Predictions of a model fitted to DFT for real and hypothetical materials (not calculations).

VNi2/InGaAs2(001) interface / ML-r2SCAN with HSE06 band edges (remark: this method failed a lab check) / n-SBH: 0.0 eV
Cd5P3 in R-3m / ML-r2SCAN+rVV10 / heat of formation: -0.1 eV/atom